Surrogate-model predictions

compound  theory  remark  work of separation (WoS) [J/m^2]
Fm-3m LuS(100) on P63mc ZnO(11-20)  ML-predicted r2SCAN+rVV10  this method failed a lab check: work of separation  2.26
cubic Pb(110) on cubic InTe(111)  ML-predicted r2SCAN+rVV10  -  0.75
hexagonal Pt2Ge(10-10) on cubic CdS(110)  ML-predicted r2SCAN+rVV10  this method failed a lab check: work of separation  1.22
cubic CoGa(110) on orthorhombic SrTa2O6(100)  ML-predicted r2SCAN+rVV10  this method failed a lab check: work of separation  0.7
orthorhombic PtGe(101) on orthorhombic Y3Ge4(001)  ML-predicted r2SCAN+rVV10  -  2.31
tetragonal RuO2(100) on tetragonal NbRu(101)  ML-predicted r2SCAN+rVV10  -  4.7
hexagonal Tb(10-10) on hexagonal Ti3AlC2(0001)  ML-predicted r2SCAN+rVV10  -  2.9
hexagonal Co(0001) on monoclinic MoO2(100)  ML-predicted r2SCAN+rVV10  -  2.1
tetragonal Gd2BiO2(103) on cubic BaF2(111)  ML-predicted r2SCAN+rVV10  this method failed a lab check: work of separation  0.86
orthorhombic TaB(010) on tetragonal Pt2Si(112)  ML-predicted r2SCAN+rVV10  -  4.4
trigonal TiSe2(0001) on orthorhombic Ti2Se(010)  ML-predicted r2SCAN+rVV10  -  1.68
orthorhombic Ru5Si3(110) on rhombohedral AlF3(10-14)  ML-predicted r2SCAN+rVV10  this method failed a lab check: work of separation  0.64
tetragonal CuAl2(101) on cubic NaH(100)  ML-predicted r2SCAN+rVV10  this method failed a lab check: work of separation  0.61
cubic LaRu2(110) on rhombohedral PrAlO3(11-20)  ML-predicted r2SCAN+rVV10  this method failed a lab check: work of separation  2.12
tetragonal Pd4Se(001) on tetragonal WO3(001)  ML-predicted r2SCAN+rVV10  this method failed a lab check: work of separation  0.91
cubic Cu3NbS4(100) on cubic AlP(100)  ML-predicted r2SCAN+rVV10  -  1.43